Estimated by a model fitted to DFT

We ran ML-predicted r2SCAN+rVV10 on a cubic Yb(111)/cubic Ag$_{2}$MoO$_{4}$(111) junction (remark: this method failed a lab check: work of separation) and found that its work of separation (WoS) is 2.37 J/m².
When an orthorhombic Mo$_{2}$C(010)/orthorhombic PbBr$_{2}$(001) junction is calculated with ML-predicted r2SCAN+rVV10 (remark: this method failed a lab check: work of separation), the work of separation (WoS) is 1.31 J/m².
When a tetragonal Nb$_{5}$Se$_{4}$(110)/rutile-type IrO$_{2}$(101) junction is calculated with ML-predicted r2SCAN+rVV10, the work of separation (WoS) is 2.34 J/m².
When a rhombohedral perovskite LaCuO$_{3}$(11$\bar{2}$0)/cubic CoSi$_{2}$(110) junction is calculated with ML-predicted r2SCAN+rVV10, the work of separation (WoS) is 4.01 J/m².
We ran ML-predicted r2SCAN+rVV10 on a pyrite-type PdSb$_{2}$(111)/trigonal CaMg$_{2}$N$_{2}$(0001) junction (remark: this method failed a lab check: work of separation) and found that its work of separation (WoS) is 1.2 J/m².
When cubic SrHg(110)/orthorhombic lanthanum chromite (100) is calculated with ML-predicted r2SCAN+rVV10 (remark: this method failed a lab check: work of separation), the work of separation (WoS) is 1.84 J/m².
We ran ML-predicted r2SCAN+rVV10 on Fm-3m PmPo(100) on I4/m Ga2Te5(101) (remark: this method failed a lab check: work of separation) and found that its work of separation (WoS) is 0.96 J/m².
We ran ML-predicted r2SCAN+rVV10 on a hexagonal Ti(0001)/orthorhombic ScSi(001) junction and found that its work of separation (WoS) is 3.29 J/m².